Ga4Zn3BaO10 [Imm2] was studied in ML-DFT (r2SCAN), where its ε∞ (r2SCAN) equals 3.60.

Ca3GaO3As [P63/mmc] was studied in ML-DFT (r2SCAN), where its ε∞ equals 5.21.

Ag2GeS3 [Cc] was studied in ML-DFT (r2SCAN), where its ε∞ equals 7.37.

Sc(NO3)2·2H2O [P21/c] was studied in ML-hybrid DFT (HSE06), where its ε∞ equals 2.54.

Within ML-hybrid DFT (HSE06), dittmarite-type NH4NiPO4·H2O is found to have an ε∞ of 2.65.

Within ML-hybrid DFT (HSE06), Tm10ZnO16 [R3m] is found to have an ε∞ of 3.57.

Within ML-r2SCANh, ZnCoGe2As4 [I-4] is found to have an ε∞ of 13.9.

Within ML-DFT (r2SCAN), Sn7Ca3Ba6 [P1] is found to have an ε∞ (r2SCAN) of 16.0.

AsVO4 [C2/m] was studied in ML-r2SCAN+U and HSE06, where its ε∞ equals 4.16.

ZnRe2O8 (zinc perrhenate) [P-3m1] was studied in ML-r2SCANh, where its ε∞ equals 2.87.

BiCdScSr2Te3 [P1] was studied in ML-r2SCAN and r2SCAN+rVV10, where its ε∞ equals 9.2.

Within ML-HSE06, on the structure from r2SCAN, Au2Zn2O5 [Ima2] is found to have a high-frequency dielectric constant (HSE06) of 5.12.

Within ML-hybrid DFT (HSE06), FeHP2O7 (iron(III) hydrogen diphosphate) [P63/mmc] is found to have an ε∞ of 2.90.

LiBe2GaSe4 [I-4] was studied in ML-DFT (r2SCAN), where its ε∞ (r2SCAN) equals 5.71.

CrOF [Pmn21] was studied in ML-hybrid DFT (HSE06), where its ε∞ equals 3.83.

Mg3Sr2Ba4Ge6O21 [P-1] was studied in ML-DFT (r2SCAN), where its ε∞ (r2SCAN) equals 3.17.

NbIrMgO6 [P42nm] was studied in ML-DFT (r2SCAN), where its ε∞ equals 9.1.

NiCaO2 [I-42d] was studied in ML-r2SCAN+U and HSE06, where its ε∞ equals 3.79.

Within ML-DFT (r2SCAN), Cu2ZnSiSeS3 [P1] is found to have an ε∞ (r2SCAN) of 7.05.

Sr2B2O5 (distrontium diborate) [Ima2] was studied in ML-DFT (r2SCAN), where its ε∞ equals 2.83.

ZnCa3S4 [P-43m] was studied in ML-DFT (r2SCAN), where its ε∞ equals 3.83.

Within ML-r2SCAN0, Y3Ga5TiO14 [P321] is found to have an ε∞ of 3.50.

BiVO4 (bismuth vanadium tetraoxide) [Cmcm] was studied in ML-DFT (r2SCAN), where its ε∞ (r2SCAN) equals 4.86.

Be7CdAg16Ge8S32 [I-4] was studied in ML-DFT (r2SCAN), where its ε∞ (r2SCAN) equals 6.42.